Surrogate-model predictions

Calculations on Ba3SnO (111)/Ta2B (101) with surrogate r²SCAN+rVV10 yield a work of separation of 2.34 J/m2.
With surrogate r²SCAN+rVV10, we obtain for PtCoO2 (0001)/Re (0001) a work of separation of 7.3 J/m2.
Calculations on I-42m V3S(100) on Fm-3m Pb(110) with surrogate r²SCAN+rVV10 yield a work of separation of 1.89 J/m2.
Calculations on Ti-terminated Ti2GaC (0001) covered by In (101) with surrogate r²SCAN+rVV10 (remark: this method has passed no lab check, and failed one on pairs that react) yield a work of separation of 3.19 J/m2.
Calculations on C2/m TaAs2(20-1) on P41212 Ti5Si4(001) with surrogate r²SCAN+rVV10 yield a work of separation of 2.66 J/m2.
With surrogate r²SCAN+rVV10, we obtain for InGaN2 (010) [wurtzite (10-10)]/CuSbS2 (100) a work of separation of 1.15 J/m2.
With surrogate r²SCAN+rVV10, we obtain for WSi2 (110) covered by Cr (110) (remark: this method has passed no lab check, and failed one on pairs that react) a work of separation of 4.56 J/m2.
With surrogate r²SCAN+rVV10, we obtain for Ag(111) on MoC(10−11) (tungsten carbide structure) (remark: this method has passed no lab check, and failed one on pairs that react) a work of separation of 2.35 J/m2.
Calculations on α-W (110)/CaAgP (10-10) with surrogate r²SCAN+rVV10 (remark: this method failed a lab check: work of separation) yield a work of separation of 3.3 J/m2.
With surrogate r²SCAN+rVV10, we obtain for P-6m2 TaN(11-20) on Fd-3m ScNi2(110) a work of separation of 4.17 J/m2.
Calculations on Ru (0001)/Li2S (111) with surrogate r²SCAN+rVV10 (remark: this method failed a lab check: work of separation) yield a work of separation of 0.92 J/m2.
Calculations on CaIn2P2 (0001)/La4Ti3O12 (01-12) with surrogate r²SCAN+rVV10 yield a work of separation of 0.87 J/m2.
With surrogate r²SCAN+rVV10, we obtain for Pb (100)/MoP (10-10) a work of separation of 1.33 J/m2.
With surrogate r²SCAN+rVV10, we obtain for Fm-3m Ir(110) on Cmcm ZrSi2(021) a work of separation of 5.07 J/m2.
With surrogate r²SCAN+rVV10, we obtain for Pt (111)/NiPS3 (001) (remark: this method failed a lab check: work of separation) a work of separation of 1.38 J/m2.
With surrogate r²SCAN+rVV10, we obtain for TbPO4 (110)/4H SiC (10-10) a work of separation of 1.52 J/m2.
Calculations on Fd-3m LuIr2(100) on P3121 GeO2(10-11) with surrogate r²SCAN+rVV10 (remark: this method failed a lab check: work of separation) yield a work of separation of 2.86 J/m2.
With surrogate r²SCAN+rVV10, we obtain for LaSb (100)/AlB2 (10-12) a work of separation of 1.51 J/m2.
Calculations on Hf2N2S (0001)/KF (100) with surrogate r²SCAN+rVV10 yield a work of separation of 0.51 J/m2.
Calculations on Im-3m V(100) on Fm-3m Rh2P(111) with surrogate r²SCAN+rVV10 yield a work of separation of 3.99 J/m2.
With surrogate r²SCAN+rVV10, we obtain for NbPd3 (112)/SrCaGe (001) (remark: this method failed a lab check: work of separation) a work of separation of 2.05 J/m2.
With surrogate r²SCAN+rVV10, we obtain for Pnma Ir2Si(001) on R-3m Sr3P2O8(01-15) (remark: this method failed a lab check: work of separation) a work of separation of 0.92 J/m2.
Calculations on ScSi (010)/RbTbSe2 (10-11) with surrogate r²SCAN+rVV10 (remark: this method failed a lab check: work of separation) yield a work of separation of 0.68 J/m2.
Calculations on LaRu2 (100)/RhSi (100) with surrogate r²SCAN+rVV10 yield a work of separation of 3.25 J/m2.